formula, functional, remark, mass density [g/cm³]
a-GeSeS (atomic ratio Ge:Se:S = 12:64:24), ML-r²SCAN+rVV10, a learned potential made the glass, 3.68